formula & space group & system & method & lattice thermal conductivity [W/mK] \\
\hline
CrMnV2O7 & C2, monoclinic & for T = 300 K & ML-r2SCAN+U & 4 \\